Estimated by a model fitted to DFT

compound & functional & remark & interfacial cleavage energy [J/m^2] \\
\hline
titanium(0001) in contact with potassium magnesium fluoride (110) & ML-estimated r2SCAN+rVV10 & this method failed a lab check: a work of adhesion's change between two substrates & 1.02 \\